Estimates, from a fitted model

We take the ML-estimated rigidity of Nb2In0.89Sn0.11C to be 86 GPa.